Estimates for ideal, clean interfaces

According to ML-predicted r²SCAN+rVV10, Zr$_3$Al$_3$C$_5$(0001)/hexagonal Co(10$\bar{1}$1) has a work of separation W$_{sep}$ of 3.2 J m⁻².

At the ML-predicted r²SCAN+rVV10 level, Pbcn V2C(110) on Fm-3m Au(100) shows a work of separation W$_{sep}$ of 4.17 J m⁻².

At the ML-predicted r²SCAN+rVV10 level, Pm(0001)/rhombohedral Al$_2$O$_3$(0001) (remark: this method failed a lab check: work of separation) shows a work of separation W$_{sep}$ of 1.93 J m⁻².

At the ML-predicted r²SCAN+rVV10 level, Co$_2$MnGa(110)/ScVO$_4$(101) (remark: this method failed a lab check: work of separation) shows a work of separation W$_{sep}$ of 1.2 J m⁻².

At the ML-predicted r²SCAN+rVV10 level, tetragonal GeO$_2$(101)/GeF$_2$(101) shows a work of separation W$_{sep}$ of 0.8 J m⁻².

At the ML-predicted r²SCAN+rVV10 level, Rb$_2$CaH$_4$(001)/ZnSe$_2$(100) shows a work of separation W$_{sep}$ of 0.29 J m⁻².

At the ML-predicted r²SCAN+rVV10 level, Fm-3m Pt(110) on Fm-3m K2PdCl6(111) (remark: this method failed a lab check: work of separation) shows a work of separation W$_{sep}$ of 1.32 J m⁻².

According to ML-predicted r²SCAN+rVV10, Cr(110) on Li2CO3(001) (zabuyelite structure) (remark: this method failed a lab check: a work of adhesion's change between two substrates) has a work of separation W$_{sep}$ of 0.44 J m⁻².

According to ML-predicted r²SCAN+rVV10, Pm-3m Ti3AlC(100) on F-43m ZnTe(100) (remark: this method failed a lab check: work of separation) has a work of separation W$_{sep}$ of 1.75 J m⁻².

At the ML-predicted r²SCAN+rVV10 level, Pm-3m HfRu(111) on P63/mmc AuSn(0001) shows a work of separation W$_{sep}$ of 4.08 J m⁻².

According to ML-predicted r²SCAN+rVV10, Pd(110)/Rh(110) has a work of separation W$_{sep}$ of 5.27 J m⁻².

According to ML-predicted r²SCAN+rVV10, Zr$_5$Al$_3$C(10$\bar{1}$0)/NiB(010) has a work of separation W$_{sep}$ of 3.32 J m⁻².

At the ML-predicted r²SCAN+rVV10 level, Sr-terminated SrMoO$_3$(001) covered by Pt(001) (remark: this method has passed no lab check, and failed one on pairs that react) shows a work of separation W$_{sep}$ of 2.01 J m⁻².

According to ML-predicted r²SCAN+rVV10, YZn(100)/ScSe(100) has a work of separation W$_{sep}$ of 1.56 J m⁻².

According to ML-predicted r²SCAN+rVV10, ZrN(100)/tetragonal ZrO$_2$(001) (remark: this method failed a lab check: work of separation) has a work of separation W$_{sep}$ of 1.97 J m⁻².

According to ML-predicted r²SCAN+rVV10, I41/amd Sn(110) on I41md NbP(001) has a work of separation W$_{sep}$ of 2.98 J m⁻².